Machine-learning estimates, not calculations

rhombohedral HgIn (10-14)/orthorhombic Li2PdO2 (001)
functional: estimated r²SCAN+rVV10
remark: this method failed a lab check: work of separation
interface separation energy: 0.57 J m-2

TiSi2 (001) (Cmcm)/hexagonal WC (10-10)
functional: estimated r²SCAN+rVV10
interface separation energy: 3.85 J m-2

Fm-3m Al(100) on R-3m Ba2PCl(10-14)
functional: estimated r²SCAN+rVV10
remark: this method failed a lab check: work of separation
interface separation energy: 0.88 J m-2

tetragonal TiAl (001)/CsCl-type YbIn (111)
functional: estimated r²SCAN+rVV10
interface separation energy: 2.88 J m-2